1. Im$\bar{3}$m Li (100)/Pm$\bar{3}$m CsBr (110): ML-r²SCAN+rVV10 (remark: this method failed a lab check) work of separation (WoS) 0.23 J m-2
2. Ca$_3$MgSb$_2$O$_9$ (P$\bar{3}$m1, trigonal): ML-r2SCAN bulk elastic modulus 152 GPa
3. MnNi$_2$P$_2$O$_8$ (R$\bar{3}$, rhombohedral): ML-r²SCAN+U shear modulus G 63 GPa
4. a-Mg$_{0.18}$Ge$_{0.34}$S$_{0.48}$: ML-r²SCAN+rVV10 (remark: a learned potential made the glass) modulus of elasticity 45.4 GPa
5. Ag/AlN (10$\bar{1}$0) interface: ML-r2SCAN interfacial energy per unit area (γ$_{int}$) 2.34 J m-2
6. a-Zr$_{0.51}$Te$_{0.18}$Se$_{0.13}$S$_{0.18}$: ML-r²SCAN+rVV10 (remark: a learned potential made the glass) energy of formation from the elements -1.12 eV/atom
7. a-Si$_{0.68}$Ge$_{0.22}$Zn$_{0.1}$O$_{1.9}$: ML-r²SCAN with HSE06's shift (remark: a learned potential made the glass; this method failed a lab check) predicted Tauc band gap 5.47 eV
8. SrSn$_3$S$_4$ (R3, rhombohedral): ML-r2SCAN electronic contribution to the dielectric constant from r2SCAN 8.5
9. LaTa3O9 (C2/m), Ni on Ta's site, in the growth that favours it most: ML-r²SCAN with HSE06 band edges (remark: further charges may be stable) defect formation energy E^f for a mid-gap Fermi level 2.30 eV
10. CaZrN2 (P63/mmc): ML-r2SCAN predicted bandgap 0.97 eV
11. Al$_{0.25}$In$_{0.75}$As/InSb$_{0.25}$P$_{0.75}$ heterojunction grown on GaSb(110): ML-HSE06+SOC (remark: this method failed a lab check) conduction band offset ΔE$_c$ (positive if lower in In$_{0.75}$Al$_{0.25}$As) 0.10 eV
12. Mg5TiPd6 (Cmmm): ML-r2SCAN room-temperature resistivity 16.3 μΩ·cm
13. Mg$_5$ZnS$_6$ (C2/m, monoclinic), S monovacancy: ML-DD-RSH-CAM (remark: further charges may be stable) charge-state transition level (+/0) referenced to the VBM 2.76 eV
14. Zr$_3$Nb$_4$N$_8$ (R3m, rhombohedral): ML-PBEsol shear modulus G 169 GPa
15. Mg$_2$CuP$_2$ (I4/mmm, tetragonal): ML-HSE06 predicted bandgap 0.00 eV
16. RbLiMnTe$_2$ (I$\bar{4}$m2, tetragonal), (100) surface, from the bulk band edges: ML-r²SCAN+rVV10 IP 4.92 eV